Estimated by a model fitted to DFT

## m-HfO2, interstitial Hf atom and the Na_i defect on neighbouring sites
ML-HSE06 results
remark: shallow levels aren't counted
E_C − ε(0/-1): 0.42 eV